Estimates, from a fitted model

Columns: ML-estimated band gap E_g [electronvolts]; ML-estimated formation enthalpy per atom [eV atom⁻¹]; ML-estimated thermal conductivity [W m⁻¹ K⁻¹]; ML-estimated θ_D [kelvins]; ML-estimated bulk modulus K [GPa]
KAl0.1In0.9SnS4 = 2.54, -0.90, 1.1, 190, 20
erbium rhodium oxide ErRhO3 = 1.85, -2.52, 4.6, 420, 200
Ge0.85Sn0.15 = 0.40, 0.02, 5.2, 320, 71
cobalt nickel lead oxide Co0.03Ni0.97PbO3 = 1.40, -1.10, 4.2, 350, 150
FeI2.96Cl0.04O9 = 2.15, -0.56, 1.9, 270, 51
thulium praseodymium telluride Tm3PrTe6 = 0.75, -1.57, 0.9, 190, 51
mercury scandium chromium sulfide HgSc1.97Cr0.03S4 = 1.65, -1.60, 2.0, 250, 80
Y3FO4 = 6.24, -4.04, 5.1, 480, 140
Ge0.4Ca0.6Se = 1.76, -1.39, 1.1, 260, 45
zinc cadmium sulfide Zn0.01Cd0.99S = 2.45, -0.78, 11, 220, 61
CdBiInO4 = 2.65, -1.50, 2.3, 300, 110
InP0.75As0.25 = 1.14, -0.35, 18, 280, 65
BaCu2Ge0.38Sn0.62Se4 = 1.60, -0.84, 0.68, 220, 45
neodymium yttrium chromium oxide Nd0.01Y0.99CrO3 = 3.21, -3.21, 4.3, 600, 200
hexagonal W0.9P0.1Se1.96Te0.02 (P63/mmc, hexagonal) = 1.56, -0.57, 15, 220, 48
RbSbS1.5Cl0.5O8 = 4.42, -1.62, 1.6, 270, 27
B3Pb10Br2.1I0.9O13 = 3.17, -1.60, 0.9, 180, 34
barium zirconium bismuth oxide BaZr0.47Bi0.0001O3.5299 = 3.98, -2.48, 1.9, 370, 90
neodymium manganese scandium selenide Nd2Mn3Sc4Se12 = 1.31, -1.66, 1.6, 240, 65
BiGd3O5F2 = 3.86, -3.35, 1.3, 330, 110
copper(I) tetrathiomolybdate = 1.72, -0.50, 5.0, 250, 25
hexagonal CrN3O9 (P63, hexagonal) = 3.19, -0.60, 2.3, 290, 17
Li6BeCl8 = 8.44, -2.03, 1.5, 340, 26
ZnS0.94Te0.06 = 3.34, -1.02, 9, 330, 76